Estimated by a model fitted to DFT

Task: estimate the ML-predicted r2SCAN+rVV10 result for P4/mbm Mo3B2(100) on I-42d CdGeAs2(101) (remark: this method failed a lab check: work of separation).
Answer: work of separation W_sep 2.88 J m-2

Q: What does ML-predicted r2SCAN+rVV10 give for orthorhombic Y4C5(100)/D022 NbGa3(101)?
A: The work of separation W_sep is 1.69 J m-2.

Q: What does ML-predicted r2SCAN+rVV10 give for orthorhombic Ag3AsS4(010)/cubic CeO2(111)?
A: The work of separation W_sep is 0.57 J m-2.

Task: estimate the ML-predicted r2SCAN+rVV10 result for Fm-3m Co2MnGe(110) on R-3m Sr2NBr(0001) (remark: this method failed a lab check: work of separation).
Answer: work of separation W_sep 0.44 J m-2

Task: estimate the ML-predicted r2SCAN+rVV10 result for Fdd2 Y3Ge5(010) on P6/mmm NbB2(0001).
Answer: work of separation W_sep 3.38 J m-2

Task: estimate the ML-predicted r2SCAN+rVV10 result for cubic FeRh(111)/tetragonal Cr5B3(112).
Answer: work of separation W_sep 4.81 J m-2

Q: What does ML-predicted r2SCAN+rVV10 give for orthorhombic PtGe(011)/cubic TmMg(100)?
A: The work of separation W_sep is 3.35 J m-2.

Task: estimate the ML-predicted r2SCAN+rVV10 result for Pnma TiSi(001) on P-4m2 HgCdTe2(100) [zincblende (110)] (remark: this method failed a lab check: work of separation).
Answer: work of separation W_sep 1.26 J m-2

Q: What does ML-predicted r2SCAN+rVV10 give for an Au(001) coating on NbB(111) (remark: this method has passed no lab check, and failed one on pairs that react)?
A: The work of separation W_sep is 3.32 J m-2.

Task: estimate the ML-predicted r2SCAN+rVV10 result for tetragonal TiAl3(101)/trigonal CaO2H2(0001) (remark: this method failed a lab check: work of separation).
Answer: work of separation W_sep 0.7 J m-2

Task: estimate the ML-predicted r2SCAN+rVV10 result for rhombohedral KLaO2(10-14)/cubic CdSe(110).
Answer: work of separation W_sep 0.56 J m-2

Task: estimate the ML-predicted r2SCAN+rVV10 result for TiO2(100) [P42/mnm]/tetragonal AgAlSe2(101).
Answer: work of separation W_sep 0.5 J m-2